Neither calculated nor measured, every value below is a machine-learned model's estimate of what the named method would find. Some random noise has been added.

If surrogate HSE06 is used for Ge containing the N_i defect attached to the S4V cluster, the resulting capture energy (drop in energy on adding one neutral interstitial to the neutral cluster) is 2.0 eV.
Result for a defect pair in SiGe, ordered as zinc blende (the real alloy is random) with the Na-on-Ge substitution next to H substituting for Si, surrogate HSE06 level, pair dissociation energy (energy needed to split the neutral pair into isolated neutral defects): 2.8 eV.
At the surrogate HSE06 level, the defect-pair binding energy (all species neutral, positive for attraction) for substitutional Na on the Ge site immediately neighbouring Bi on a host lattice site in germanium is 2.4 eV.
The surrogate HSE06 prediction for the neutral-pair binding energy of the 1NN complex of the Pt interstitial with Au on the Ge sublattice in SiGe, ordered as zinc blende (the real alloy is random) is 1.41 eV.
The surrogate HSE06 result for the binding energy (cost of moving the two defects far apart, all species neutral) of Ag on a host lattice site and N substituting for Ge in adjacent positions in the germanium lattice is 1.5 eV.
When an extra Na atom between lattice sites held at a dopant-vacancy complex of composition P4V in germanium is treated with surrogate HSE06, the interstitial detachment energy (cost of moving the added interstitial far from the cluster, all species neutral) is about 2.4 eV.
Applied to a pair of adjacent defects in SiGe (F-43m) comprising one B atom in an interstitial position and substitutional La on the Si site, surrogate HSE06 gives the pair binding energy (neutral charge states, negative if unbound) as about 2.82 eV.
At the surrogate HSE06 level, the interstitial detachment energy (cost of moving the added interstitial far from the cluster, all species neutral) for the complex formed when interstitial Ti joins the dopant-decorated vacancy ZnV in Ge (Fd-3m) is 2.6 eV.
[surrogate HSE06] The trapping energy (energy released when the neutral cluster binds one more neutral interstitial) for Si (Fd-3m) containing the Co interstitial attached to the vacancy-centred B4V cluster is 1.62 eV.
With surrogate HSE06, the neutral-pair binding energy (positive when the pair is more stable than its separate neutral parts) for Si (Fd-3m) with the Co_i defect sitting right next to Li occupying one Si site is about 2.4 eV.
Surrogate HSE06 predicts the pairing energy (isolated neutral defects minus neutral pair, positive if bound) for Al occupying one Ge site adjacent to an interstitial W atom in SiGe to be 1.4 eV.
Evaluating the binding energy (neutral pair relative to its separate neutral parts, positive if bound) for the Pd_i defect in the first coordination shell of the F_Si substitutional defect in silicon with surrogate HSE06 gives about 2.6 eV.
The total cluster binding energy that surrogate HSE06 assigns to a vacancy with two In and one Te on neighbouring lattice sites in Si (Fd-3m) (remark: all defects neutral) is about 6.00 eV.
What does surrogate HSE06 give for the binding energy (neutral pair relative to its separate neutral parts, positive if bound) of Fe at an interstitial site as a nearest neighbour of the Sc-on-Si substitution in silicon? about 2.13 eV.
The trap binding energy (last interstitial only, all species neutral, positive if trapped) that surrogate HSE06 assigns to silicon containing an extra F atom between lattice sites attached to a monovacancy with four As substituted in its first shell is about 0.40 eV.
At the surrogate HSE06 level, the binding energy of the added interstitial for a vacancy whose nearest neighbours include three Bi in silicon after capturing N at an interstitial site (remark: all defects neutral) is 2.0 eV.
